crystal & space group & method & hydrostatic d coefficient magnitude [pC/N] \\
\hline
C₂H₆RbN₄O₄P & Fdd2, #43 & ML-r2SCAN+rVV10 and r2SCAN & 1.6 \\